Properties predicted by machine learning for materials that may not exist

## Ca2Pd3 (space group Cmce, orthorhombic)
ML-DFT-r2SCAN results
first (lowest) plasmon energy: 8 eV

## AlCuGaNb (space group Pmmm, orthorhombic)
ML-DFT-r2SCAN results
first (lowest) plasmon energy: 18 eV

## CoLa3Pd (space group P21/c, monoclinic)
ML-DFT-r2SCAN results
first (lowest) plasmon energy: 11 eV

## Ca2CuGaNi (space group Imm2, orthorhombic)
ML-DFT-r2SCAN results
first (lowest) plasmon energy: 12 eV

## Ga2Lu (space group P63/mmc, hexagonal)
ML-DFT-r2SCAN results
first (lowest) plasmon energy: 15 eV

## LaSr (space group Cmcm, orthorhombic)
ML-DFT-r2SCAN results
first (lowest) plasmon energy: 8 eV

## Pt7ScSi2 (space group I4/mmm, tetragonal)
ML-DFT-r2SCAN results
first (lowest) plasmon energy: 19 eV

## GeMgYZn (space group Pmmm, orthorhombic)
ML-DFT-r2SCAN results
first (lowest) plasmon energy: 14 eV

## CaMgZn (space group P4/nmm)
ML-DFT-r2SCAN results
first (lowest) plasmon energy: 11 eV

## Cu4Y5Zr (space group P4/mmm, tetragonal)
ML-DFT-r2SCAN results
first (lowest) plasmon energy: 13 eV

## PdPtTe4 (space group P2/m, monoclinic)
ML-DFT-r2SCAN results
first (lowest) plasmon energy: 19 eV

## BaFe4Mg8 (space group P4332, cubic)
ML-DFT-r2SCAN results
first (lowest) plasmon energy: 12 eV